Machine-learning estimates, not calculations

1. OsAs2(010) on TlInSe2(100): surrogate r2SCAN+rVV10 work of separation 0.97 J/m²